Surrogate-model predictions

Within estimated r²SCAN+rVV10, a VTc(110)/MgPd(110) stack is found to have a work of separation of 3.9 J/m².
a Mo$_{2}$N(101)/CaHBr(001) stack was studied in estimated r²SCAN+rVV10 (remark: this method failed a lab check: work of separation), where its work of separation equals 0.5 J/m².
Within estimated r²SCAN+rVV10, Pm-3m Sr3SnO(100) on Pm-3m Ca3BiN(100) (remark: this method failed a lab check: work of separation) is found to have a work of separation of 1 J/m².
Within estimated r²SCAN+rVV10, a PbBr$_{2}$(001)/InP(111)B stack is found to have a work of separation of 0.4 J/m².
Within estimated r²SCAN+rVV10, a LaGa$_{2}$(10$\bar{1}$2)/RuO$_{2}$(110) stack is found to have a work of separation of 3.1 J/m².
Within estimated r²SCAN+rVV10, P-3m1 Pr2O3(0001) on P-3m1 La2O3(01-11) is found to have a work of separation of 1.6 J/m².
a NbSe$_{2}$(0001)/LaYO$_{3}$(001) stack was studied in estimated r²SCAN+rVV10 (remark: this method failed a lab check: work of separation), where its work of separation equals 0.7 J/m².
Pm-3m LaMg(110) on P4mm PbTiO3(100) was studied in estimated r²SCAN+rVV10 (remark: this method failed a lab check: work of separation), where its work of separation equals 2.4 J/m².
Within estimated r²SCAN+rVV10, a TiSi$_{2}$(010) (Fddd)/TiSi(001) stack is found to have a work of separation of 2.6 J/m².
a TaNi$_{3}$(001)/Cu(100) stack was studied in estimated r²SCAN+rVV10, where its work of separation equals 3.9 J/m².
Within estimated r²SCAN+rVV10, a ScAl$_{3}$N$_{4}$(010) [wurtzite (11-20)]/SnSb$_{2}$Te$_{4}$(0001) stack is found to have a work of separation of 0.5 J/m².
Within estimated r²SCAN+rVV10, a TaNi$_{2}$(110)/NbRu(111) stack is found to have a work of separation of 4.9 J/m².
a NiAl(110)/trigonal SiO$_{2}$(10$\bar{1}$0) stack was studied in estimated r²SCAN+rVV10 (remark: this method failed a lab check: work of separation), where its work of separation equals 2.3 J/m².
Within estimated r²SCAN+rVV10, a Pd$_{20}$Te$_{7}$(11$\bar{2}$0)/Ca(111) stack is found to have a work of separation of 2.6 J/m².
a ZrSi(111)/Ca$_{4}$As$_{2}$O(101) stack was studied in estimated r²SCAN+rVV10 (remark: this method failed a lab check: work of separation), where its work of separation equals 1.2 J/m².
Within estimated r²SCAN+rVV10, a WN(0001)/SiSe$_{2}$(110) stack (remark: this method failed a lab check: work of separation) is found to have a work of separation of 1 J/m².